# ML estimates for known or invented materials (not calculations)

Zn₃Be₁₁S₁₃ (space group P1, No. 1), temperature: 300 by ML-r2SCAN → average lattice thermal conductivity κL at 300 K without isotope scattering (Boltzmann transport equation, r2SCAN) 22 W/m-K
HgF2 (space group Immm), at 300 K by ML-r2SCAN+rVV10 → kL (no isotope scattering) 2.2 W/m-K
SrNdAlO₄ (space group I4mm, No. 107), at 300 K by ML-r2SCAN → kL (no isotope scattering) 8 W/m-K
K3SnTe3 (space group C2/m), at 300 K by ML-r2SCAN+rVV10 → kL (no isotope scattering) 0.4 W/m-K
MgGeN2 (space group R-3m), temperature: 300 by ML-r2SCAN → average lattice thermal conductivity κL at 300 K without isotope scattering (Boltzmann transport equation, r2SCAN) 23 W/m-K
Sb₂Te₃ (space group C2/m, No. 12), at 300 K by ML-r2SCAN+rVV10 → kL (no isotope scattering) 1.2 W/m-K
In₂₄WSi₂₃O₇₂ (space group C2, No. 5), at 300 K by ML-r2SCAN → kL (no isotope scattering) 2.5 W/m-K
CeTh₃S₈ (space group I4/mmm, No. 139), at 300 K by ML-r2SCAN+rVV10 → kL (no isotope scattering) 5 W/m-K
Cs₄FeS₃ (space group P1̄, No. 2), at 300 K by ML-r2SCAN+U+rVV10 → kL (no isotope scattering) 0.5 W/m-K
Cu₂ZnGeSe₄ (space group Pc, No. 7), temperature: 300 by ML-r2SCAN → average lattice thermal conductivity κL at 300 K without isotope scattering (Boltzmann transport equation, r2SCAN) 6 W/m-K
Ag₃PdF₆ (space group P2₁/c, No. 14), at 300 K by ML-r2SCAN → kL (no isotope scattering) 0.7 W/m-K
Rb₂Na₃Sc₅S₁₀ (space group P1̄, No. 2), at 300 K by ML-r2SCAN → kL (no isotope scattering) 2.1 W/m-K